Estimated by a model fitted to DFT

Q: What does surrogate r2SCAN+rVV10 give for monoclinic Nb₂O₅(111) grown on monoclinic ZrO₂(111)?
A: The work of separation W_sep is 1.44 J m-2.

Q: What does surrogate r2SCAN+rVV10 give for the IrO₂(101)–Cr(110) interface (remark: this method has passed no lab check, and failed one on pairs that react)?
A: The work of separation W_sep is 4.88 J m-2.